ML-r2SCAN+rVV10 gives ordered Mg0.5Zn0.5Se (No. 8) (remark: without LO-TO splitting) a highest phonon wavenumber at q = 0 (without LO–TO splitting) of 304 1/cm. ML-DFT (r2SCAN) gives Be32NiTe32 (R3m) (remark: without LO-TO splitting) a highest phonon wavenumber at q = 0 (without LO–TO splitting) of 591 1/cm. ML-DFT (r2SCAN) predicts that YB2C (No. 166) (remark: without LO-TO splitting) has a highest phonon wavenumber at q = 0 (without LO–TO splitting) of 1279 1/cm. ML-r2SCAN+U predicts that Sr3LaMn3BiO12 (P2/c) (remark: without LO-TO splitting) has a highest phonon wavenumber at q = 0 (without LO–TO splitting) of 707 1/cm.